Estimates, from a fitted model

compound | ML-estimated heat of formation [eV/atom]
V6Ge5 is -0.37
Ba4In4Ni9Te3O28 is -1.77
Mg0.9Hg0.1HCl [P4_2/mnm] is -1.17
Ag2WSe4 (silver tungsten selenide) is -0.25
Ba2GeO4 is -2.83
Ni(BH4)2 is -0.02
Sr2AsHS5 is -1.18
LaEuO3 (lanthanum europium oxide) is -3.62